Task: estimate the ML-r2SCAN+rVV10 result for the In2Se5 bilayer (remark: this method failed a lab check).
Answer: interfacial work of separation 0.317 J/m2

Task: estimate the ML-r2SCAN+rVV10 result for LiCa6Mg4ScS12 (space group C2).
Answer: incompressibility 67 GPa